## In2AsP (I-42d), Zr on P's site, in the growth that favours it most
ML-r²SCAN+rVV10 with HSE06 band edges results
remark: further charges may be stable
formation energy with Fermi level in mid gap: 2.72 eV